Neural-network predictions

When the Pt₆HoLiO₈ (111) surface [Pm3̄, cubic] is calculated with ML-r2SCAN+rVV10, the surface energy is 1.56 J m⁻². When a Nb₀.₆Sc₀.₄O₁.₈N₀.₂/Ge gate stack is calculated with ML-r2SCAN with hybrid band edges (remark: a learned potential made the glass; this method failed a lab check), the conduction-band offset ΔEc (Nb₀.₆Sc₀.₄O₁.₈N₀.₂ minus Ge) is 1.27 eV. We ran ML-r2SCAN on Cd₂TiZr₂Ca₄O₁₂ [Pm, monoclinic] and found that its conduction-band effective mass is 1.42 m₀. We ran ML-r2SCAN on Cu₅Ge [C2/m, monoclinic] and found that its direction-averaged coefficient of linear thermal expansion (CLTE) at 300 K is 18.4 ×10⁻⁶ K⁻¹.